Estimates, from a fitted model

Each compound, then its ML-estimated Poisson's ratio σ
CoRhO₃ | 0.34
NdHf₂Ge₂ | 0.26
Ta₂V₂C₃N | 0.24
AlVO4 | 0.28
tetragonal IrIn₂ (I4/mcm) | 0.31
NbHfV | 0.37
Ti₃Si₀.₃₉Ge₀.₆₁C₂ | 0.20
LiRhF₄ | 0.31